Task: estimate the ML-r2SCAN+rVV10 on a learned potential's paths result for Ge migration by the vacancy mechanism in GeS (Pnma) (charge: 2, path: the easiest).
Answer: E_mig 0.90 eV

Task: estimate the ML-r2SCAN+rVV10 with HSE06 band edges result for AlInN2 (010) [wurtzite (10-10)] covered by Co2FeAl (100) (remark: this method failed a lab check).
Answer: Schottky barrier Φn 0.63 eV